# Values estimated by a neural network for materials that may not exist (not calculations)

formula, space group, case, theory, remark, result
melt-quenched amorphous Ge0.52As0.17Sb0.03Se0.28, -, -, ML-r2SCAN+rVV10, a learned potential made the glass, density 4.98 g/cm³
Ca8Ge3O15, I4mm, -, ML-r2SCAN+rVV10, -, formation energy -2.74 eV/atom
beta-wolfram, -, dilute limit of Mg doping, ML-r2SCAN, -, heat of solution from its element 1.41 eV
monolayer SnS2 on Sn(100), -, -, ML-r2SCAN+rVV10 with HSE06 band edges, this method failed a lab check, electron barrier 0.20 eV
a-Al0.76As0.04Sb0.12P0.08, -, -, ML-r2SCAN+rVV10, a learned potential made the glass, formation energy -0.02 eV/atom
Ca2LaVO6, P21/c, -, ML-r2SCAN, without LO-TO splitting, highest zone-center phonon 730 cm-1
film of Ta (110) on WB (112) (α-MoB structure), -, -, ML-r2SCAN+rVV10, this method failed a lab check, work of separation 5.12 J/m²
Ni2Ti3Ca2SeO12, P21/c, -, "ML-r2SCAN+U, with PBEsol+U's ε∞", -, static dielectric constant 18.7
Li4ZnP2, R3m, -, ML-r2SCAN, -, electronic permittivity 7.37
"SrxPb1−xHfO3 (x = 0.5)/BaxPb1−xTiO3 (x = 0.5) heterostructure, coherently strained to (001)-oriented KTa0.25Nb0.75O3", -, -, an ML model of a dielectric-dependent hybrid+SOC, this method failed a lab check, electron barrier from the first layer into the second -1.24 eV
Pb6SeS5, C2/m, "neutral sulfur-site vacancy (V(S)), S-rich conditions", ML-r2SCAN+rVV10, -, formation energy 2.47 eV
melt-quenched amorphous Al0.44B0.4Mg0.16O1.42, -, -, ML-r2SCAN+rVV10, a learned potential made the glass, Young's modulus 95 GPa
In3Na2RbCl6, C2/m, -, ML-r2SCAN+rVV10, -, electron effective mass 0.59 m_e
Th3TaGaCu6Au2, P3m1, -, ML-r2SCAN, -, estimated band gap 0.00 eV
RuAl (110)/MoTe2 monolayer junction, -, -, ML-r2SCAN+rVV10, -, unrelaxed work of separation 1.53 J/m²
W2UCe3Rb6N12, P-1, -, ML-r2SCAN, -, electronic permittivity 5.75
Fm-3m Cu(100) on Fm-3m Rb2S(111), -, -, ML-r2SCAN+rVV10, this method failed a lab check, work of separation 0.40 J/m²
Y3Ti4BO14, R32, -, ML-r2SCAN, -, formation energy -3.47 eV/atom
NbCsO2F2, Amm2, -, ML-r2SCAN0, -, formation energy -3.16 eV/atom
amorphous Sb25Si7S47Se21, -, -, an ML model of a learned potential, -, density 3.77 g/cm³
GaAs0.8125P0.1875/In0.4375Ga0.5625P on GaAs(001), -, -, ML-HSE06+SOC, this method failed a lab check, electron barrier from the first layer into the second 0.10 eV
amorphous Mg69Y19Si12 oxide, -, -, ML-HSE06, a learned potential made the glass, estimated gap with tail states 4.78 eV
C26H30Br2F2Y4O2Sn, P-1, -, ML-r2SCAN+rVV10, -, estimated band gap 3.35 eV
caesium sodium bismuth chloride(111) surface, Fm-3m, -, ML-r2SCAN, -, ionization potential 5.85 eV